# Estimates from a network trained on simulations for materials that may not exist

Within ML-DFT (r2SCAN), Cu<sub>4</sub>HgSn [F-43m] is found to have a largest sphere-integrated spin magnetic moment of 0.32 μB.

Within ML-DFT (r2SCAN), ScNi<sub>5</sub>Al<sub>7</sub> [R32] is found to have a largest sphere-integrated spin magnetic moment of 0.27 μB.

Within ML-r2SCAN+U, MnCu2F6 [P42/mnm] is found to have a largest sphere-integrated spin magnetic moment of 4.19 μB.

Within ML-r2SCAN+U+rVV10, CoSnF<sub>7</sub> [P2<sub>1</sub>/c] is found to have a largest sphere-integrated spin magnetic moment of 3.14 μB.

FePtP<sub>2</sub> [Pmc2<sub>1</sub>] was studied in ML-DFT (r2SCAN), where its largest sphere-integrated spin magnetic moment equals 1.15 μB.

CuFe<sub>2</sub>O<sub>2</sub>F<sub>4</sub> [P4<sub>2</sub>nm] was studied in ML-r2SCAN+U, where its largest sphere-integrated spin magnetic moment equals 3.94 μB.

LaFeBe<sub>11</sub> [C2/m] was studied in ML-DFT (r2SCAN), where its largest sphere-integrated spin magnetic moment equals 2.24 μB.

Within ML-r2SCAN+U, MgCuGe<sub>2</sub>O<sub>6</sub> [C2/c] is found to have a largest sphere-integrated spin magnetic moment of 0.77 μB.

Tl<sub>3</sub>Sn<sub>2</sub>NpS<sub>6</sub> [C2/m] was studied in ML-r2SCAN+rVV10, where its largest sphere-integrated spin magnetic moment equals 2.79 μB.

Hf<sub>9</sub>AlCr<sub>12</sub>Sn<sub>15</sub>B<sub>4</sub> [Pmc2<sub>1</sub>] was studied in ML-DFT (r2SCAN), where its largest sphere-integrated spin magnetic moment equals 2.77 μB.

Within ML-DFT (r2SCAN), Ca<sub>3</sub>CoN<sub>3</sub> [Cmcm] is found to have a largest sphere-integrated spin magnetic moment of 1.54 μB.

Mg2CoAgN [P-4] was studied in ML-DFT (r2SCAN), where its largest sphere-integrated spin magnetic moment equals 1.30 μB.